Estimates for ideal, clean interfaces

| Formula | Theory | Remark | Work of separation (WoS) [J/m²] |
|---|---|---|---|
| Fm-3m HfO2(111) on top of Fm-3m Li2Se(111) | estimated r2SCAN+rVV10 | - | 0.65 |
| Pm-3m MgPd(100) on top of F-43m TmNiSb(100) | estimated r2SCAN+rVV10 | this method failed a lab check: work of separation | 2.62 |